Surrogate-model predictions

Compound	Space group	System	Theory	Result
zincblende BN	-	pair made of a substitutional Mo impurity at the B site and a substitutional Zn impurity at the B site	ML-HSE06	association energy for neutral defects (positive if bound) 3.99 eV
diamond cubic Si	Fd-3m	Bi–Cu defect pair (Bi_Si–Cuᵢ)	surrogate HSE06	association energy for neutral defects (positive if bound) 0.31 eV
wurtzite AlN	P63mc	Fe on Al's site next to W on Al's site	ML-estimated HSE06	association energy for Fe_Al⁰ + W_Al²⁺ -> (Fe_Al–W_Al)²⁺ (positive if bound) 0.26 eV
zinc-blende ZnS	F-43m	Mg on Zn's site next to interstitial F	ML-estimated HSE06	association energy for Mg_Zn⁰ + Fᵢ⁺ -> (Mg_Zn–Fᵢ)⁺ (positive if bound) 0.28 eV